# Values estimated by a neural network (not calculations)

[ML-r²SCAN] Na4TiBa4 (space group No. 139): compressional wave velocity = 2.39 km/s